A fitted model's guesses for real and hypothetical materials

With ML-DFT-r2SCAN, we obtain for Be2Fe on O-terminated diamond(111) an interface energy per unit area of -6.08 J/m².

With ML-DFT-HSE06, we obtain for the (109) surface of Mg5Se3S2 in I4/mmm (from the bulk band edges) a valence band maximum below the vacuum level of 5.59 eV.

With ML-DFT-r2SCAN, we obtain for crystalline Zr3TiN4 on an Al2O3 substrate, with 4.5 O/nm² at the interface (remark: a learned potential made the glass) a work per unit area to separate the interface without relaxation of 4.34 J/m².

Calculations on SnPdVS4 in Imma, No. 74 with ML-DFT-r2SCAN yield a B_0 of 84 GPa.